Please note that all values here are machine-learned estimates of the indicated method's results, not actual calculations or measurements. Some random noise has been added.

Density functional theory with ML-predicted r2SCAN+rVV10 puts the work of adhesion (energy per area to part the interface into relaxed surfaces, leaving the impurity where the energy is lower) for the Re(0001)-on-baddeleyite-type ZrO2(-111) interface carrying 0.89 ML of B (remark: this method failed a lab check: a work of adhesion's change between two substrates) at about 1.2 J/m².
Going by ML-predicted HSE06, the pairwise binding energy for InGaAs2 containing substitutional Ag on the Ga site and one Si atom in place of a host In atom as nearest neighbours (remark: all defects neutral) should be 1.2 eV.
If you need the pairing energy (isolated neutral defects minus neutral pair, positive if bound) for the nearest-neighbour configuration of an extra C atom between lattice sites and one Au atom in place of a host Ge atom in SiGe, ordered as zinc blende (the real alloy is random), ML-predicted HSE06 gives about 1.0 eV.
Result for the Ta_i defect immediately neighbouring Li on a host lattice site in germanium, ML-predicted HSE06 level, pairing energy (isolated neutral defects minus neutral pair, positive if bound): 2.7 eV.
For the work of separation of Mo-ended Mo3Si(001) (A15 structure) coated with Sb(0001), with 7.4e14 O atoms per square centimetre at the boundary (remark: this method has passed no lab check, and failed one on pairs that react), ML-predicted r2SCAN+rVV10 yields about 1.2 J/m2.
For an interface holding 10.3 O atoms per square nanometre between Sn(100) and FeB-type TiSi(210) (remark: this method has passed no lab check, and failed one on pairs that react), the work of separation at the ML-predicted r2SCAN+rVV10 level of theory is about 0.83 J/m2.
For the Bi(0001)/MoN-ended MoN(11-20) (δ-MoN structure) junction incorporating N at a coverage of 1.71 ML (remark: not checked against measurements), we find the ML-predicted r2SCAN interfacial work of separation (both surfaces relaxed, impurity retained by the one that binds it more strongly) to be 0.3 J/m2.
For the C_i defect at the interface that Si(001) forms with NiGe (MnP type) (remark: an idealized interface), the segregation energy (negative when the best interface site is more stable than a site inside the semiconductor) at the ML-predicted r2SCAN level of theory is -2.8 eV.
Within the ML-predicted r2SCAN approximation, the interfacial segregation energy (energy at the preferred interface site, taking the semiconductor interior as zero) for interstitial Ta where K meets Si(001) (remark: an idealized interface) takes the value -1.7 eV.
We report the ML-predicted HSE06 complex binding energy (sum of the two neutral formation energies minus that of the neutral pair) for Nb at an interstitial site with an interstitial N atom as its nearest neighbour in Si as 1.7 eV.
In the ML-predicted r2SCAN description of C-ended W2C(110) (ζ-Fe2N structure) coated with Mo(110), with F at a coverage of 1/3 ML at the boundary (remark: not checked against measurements), the work of separation is 1.8 J/m².
Going by ML-predicted HSE06, the neutral binding energy (referenced to the two isolated neutral defects, positive if pairing is favoured) for one P atom in place of a host Ge atom and substitutional Sr on the Ge site in adjacent positions in the SiGe (F-43m) lattice should be 1.43 eV.
For the relaxed work of separation (cost per unit area of detaching the film, with the impurity on the more favourable face) of the Be(0001)/MgF2(101) (rutile structure) stack with 2.0e14 Si atoms per square centimetre between the layers (remark: this method failed a lab check: a work of adhesion's change between two substrates), ML-predicted r2SCAN+rVV10 yields 0.32 J/m2.
Estimated pairwise binding energy for a single W interstitial and interstitial vanadium in adjacent positions in the SiGe (F-43m) lattice (remark: all defects neutral) (ML-predicted HSE06): 0.2 eV.
We consider the Be-on-Si substitution at an interface site in the amorphous Ti0.6Zn0.4O1.6/SiGe(001) stack (remark: an idealized interface; a learned potential made the glass), for which the ML-predicted r2SCAN interface segregation energy (referenced to the dopant inside the semiconductor, negative if the best interface site attracts it) is about -1.14 eV.
